Rough figures, taken from calculations and perturbed at random

Q: What does approximate HSE06 give for the nearest-neighbour pair of a single Cu interstitial and substitutional Al on the Si site in quartz (SiO2) (P3221)?
A: The binding energy (Fermi level at the valence band's top) is 1.25 eV.

Task: estimate the approximate HSE06 result for substitutional lithium on the gallium sublattice beside iron in place of one gallium atom in wurtzite GaN.
Answer: equilibrium binding energy at the valence band's top 0.53 eV

Q: What does approximate HSE06 give for Mg on Hf's site next to Sr on Hf's site in baddeleyite-type HfO2 (remark: the host may rearrange around Mg_Hf–Sr_Hf(+1); a lower state of Mg_Hf–Sr_Hf(+1) may be missing; the host may rearrange around Mg_Hf(+1); the host may rearrange around Sr_Hf(0))?
A: The binding energy (positive if they attract) (Mg_Hf(+1) + Sr_Hf(0) → Mg_Hf–Sr_Hf(+1)) is 1.19 eV.

Q: What does approximate HSE06 give for the F interstitial and the Zn_Si substitutional defect side by side in silicon?
A: The binding energy associated with Zn_Si(-1) + F_i(+1) → Zn_Si–F_i(0) is 0.69 eV.

Task: estimate the approximate HSE06 result for a N vacancy beside B substituting for Al in wurtzite AlN (remark: B_Al–v_N can rearrange into a lower defect).
Answer: pair binding energy at total charge -1 0.79 eV

Q: What does approximate HSE06 give for the Mg_Ga substitutional defect in the first coordination shell of Mg occupying one Ga site in β-Ga2O3?
A: The binding energy (positive if they attract) (Mg_Ga(0) + Mg_Ga(0) → Mg_Ga–Mg_Ga(0)) is -0.23 eV.

Task: estimate the approximate HSE06 result for the V_Sn defect adjacent to substitutional N on the O site in litharge-type SnO.
Answer: binding energy of the -3 complex -0.66 eV

Task: estimate the approximate HSE06 result for substitutional Y on the Hf site as a nearest neighbour of an interstitial H atom in Hf0.5Zr0.5O2 in hafnia's polar orthorhombic form, with Hf and Zr in alternate (001) planes.
Answer: energy released by the reaction Y_Hf(-1) + H_i(+1) → Y_Hf–H_i(0) 0.93 eV

Task: estimate the approximate HSE06 result for a nearest-neighbor pair of a Si_As substitution and Be at a Ga site in zinc-blende GaAs.
Answer: stabilization energy of the pair in Be_Ga(-1) + Si_As(-1) + h⁺ → Be_Ga–Si_As(-1) 0.14 eV

Task: estimate the approximate HSE06 result for a nearest-neighbor pair of an Y atom occupying an Al site and La at an Al site in α-Al2O3.
Answer: binding energy at E_F = mid-gap -0.3 eV

Q: What does approximate HSE06 give for a nearest-neighbor pair of an Y_Ti substitution and N at an O site in anatase TiO2 (I41/amd) (remark: N_O–Y_Ti(+6) may not be converged; the host may rearrange around N_O–Y_Ti(+6); the host may rearrange around N_O(+7); N_O(+7) may not be converged)?
A: The complex binding energy for total charge +6 is 0.19 eV.

Q: What does approximate HSE06 give for one P atom in place of a host C atom with the H interstitial as its nearest neighbour in 4H-SiC?
A: The binding energy (attraction positive) for P_C(+1) + H_i(-1) → P_C–H_i(0) is 0.77 eV.

Task: estimate the approximate HSE06 result for the nearest-neighbour configuration of one N atom in place of a host O atom and the In vacancy in bixbyite In2O3.
Answer: binding energy evaluated at mid-gap 5.86 eV

Q: What does approximate HSE06 give for Cl on the S site next to Na on the Zn site in zinc-blende ZnS?
A: The pair binding energy for a Fermi level at mid-gap is 0.87 eV.

Task: estimate the approximate HSE06 result for a V_O vacancy beside a F atom occupying an O site in hexagonal La2O3.
Answer: stabilization energy of the pair in F_O(-1) + v_O(-2) → F_O–v_O(-3) 0.77 eV

Q: What does approximate HSE06 give for a missing zinc atom beside tin on the gallium site in InGaZnO4 (P2/m) (an ordered alloy)?
A: The pair binding energy at total charge -1 is 0.68 eV.

Q: What does approximate HSE06 give for F on O's site next to Si on Hf's site in hafnon, HfSiO4?
A: The binding energy for F_O(+1) + Si_Hf(-2) → F_O–Si_Hf(-1) is 2.11 eV.

Q: What does approximate HSE06 give for the V_O-V_O pair in rutile SnO2 (remark: v_O–v_O(+4) may not be converged)?
A: The pair binding energy (v_O(+2) + v_O(+2) → v_O–v_O(+4)) is -0.9 eV.

Task: estimate the approximate HSE06 result for La on Zr's site next to Ti on Zr's site in monoclinic ZrO2.
Answer: binding energy (positive if they attract) (Fermi level at the conduction band's bottom) 0.05 eV

Q: What does approximate HSE06 give for N on O's site next to Si on Ge's site in α-quartz GeO2 (remark: the host may rearrange around N_O–Si_Ge(+2); the host may rearrange around N_O(+2))?
A: The charge-conserving binding energy for N_O(+2) + Si_Ge(0) → N_O–Si_Ge(+2) is 0.41 eV.

Task: estimate the approximate HSE06 result for the nearest-neighbour pair of a single Hf atom replacing Y and Zr occupying one Y site in bixbyite Y2O3.
Answer: binding energy of the +2 complex -0.19 eV

Task: estimate the approximate HSE06 result for a S_As substitution next to a H_i interstitial in In0.5Ga0.5As, with In and Ga in alternate (001) planes (the real alloy is mostly random).
Answer: energy released by the reaction S_As(+1) + H_i(+1) → S_As–H_i(+2) -0.14 eV

Task: estimate the approximate HSE06 result for the H_i defect immediately neighbouring N substituting for O in wurtzite ZnO (P63mc) (remark: N_O–H_i(+4) may not be converged; the host may rearrange around N_O(+3)).
Answer: stabilization energy of the pair in N_O(+3) + H_i(+1) → N_O–H_i(+4) -0.99 eV

Task: estimate the approximate HSE06 result for C on Ge's site next to P on Ge's site in Ge-I.
Answer: binding energy (positive if they attract) (C_Ge(0) + P_Ge(+1) + e⁻ → C_Ge–P_Ge(0)) 0.03 eV

Task: estimate the approximate HSE06 result for the Al_C-Al_C pair in diamond.
Answer: binding energy of the complex formed via Al_C(-1) + Al_C(0) → Al_C–Al_C(-1) 0.25 eV

Q: What does approximate HSE06 give for an extra, interstitial H atom paired with a H atom at an interstitial site in cubic ZnSe?
A: The binding energy when E_F lies at the conduction band's bottom is 1.32 eV.